| Crystal | Space group | Theory | Result |
|---|---|---|---|
| BiNa$_3$O$_3$ | I$\bar{4}$3m | ML-r²SCAN | electronic dielectric constant 3.33 |
| CrLi$_4$F$_6$ | R$\bar{3}$m | ML-HSE06, on the structure from r2SCAN+U | electronic dielectric constant 2.08 |
| Na3SbO4 | Pmm2 | ML-r²SCAN | electronic part of the relative permittivity at the r²SCAN level 2.96 |
| MnNi$_6$O$_8$ | Fm$\bar{3}$m | ML-HSE06 | electronic dielectric constant 5.03 |
| MnKPO$_4$ | P$\bar{1}$ | ML-HSE06, on the structure from r2SCAN | electronic dielectric constant 2.46 |
| Mo$_{10}$Al$_9$ScTl$_8$Cs$_2$O$_{40}$ | P$\bar{4}$ | ML-HSE06 | electronic dielectric constant 3.94 |
| PbMn$_2$Li$_2$Br$_{10}$ | I$\bar{4}$2m | ML-HSE06 | electronic dielectric constant 4.03 |
| GeMoO$_5$ | P2$_1$/c | ML-r²SCAN | electronic dielectric constant 5.05 |
| Sn$_3$Ge$_2$PtS$_9$ | C222$_1$ | ML-HSE06 | electronic dielectric constant 7.22 |
| CsKAc10Se16 | F-43m | ML-HSE06 | electronic dielectric constant 5.19 |
| HgAl2GeAs4 | Pmn2_1 | ML-r²SCAN | electronic dielectric constant 11.5 |
| Na3HfAg2Ge2AuO9 | P-1 | ML-HSE06 | electronic dielectric constant 3.61 |